These calculated values have been blurred a little, so none is exact

When a nearest-neighbor In_Hf–Ta_Hf pair in baddeleyite-type HfO2 is calculated with approximate HSE06, the (1-/0) thermodynamic transition level above the valence band edge is 4.61 eV.